ML-HSE06+SOC predicts that In0.0625Al0.9375As0.1875Sb0.8125/In0.25Ga0.75As0.3125Sb0.6875 on GaSb(001) (remark: this method failed a lab check) has a valence band step from In₀.₂₅Ga₀.₇₅As₀.₃₁₂₅Sb₀.₆₈₇₅ to In₀.₀₆₂₅Al₀.₉₃₇₅As₀.₁₈₇₅Sb₀.₈₁₂₅ of -0.4 eV.
ML-HSE06+SOC gives MgS0.5Te0.5/In0.4375Al0.5625Sb on AlSb(110) (remark: this method failed a lab check) a valence band step from In₀.₄₃₇₅Al₀.₅₆₂₅Sb to MgS₀.₅Te₀.₅ of -1.7 eV.
ML-r²SCAN+U gives FeN₂H₆AsO₄ (P2₁/c) a hole effective mass mh* of 8 m_e.
ML-r2SCAN gives dilute-limit Sc incorporation in Zr (P6₃/mmc) an E_sol relative to the pure solute element of 0.0 eV.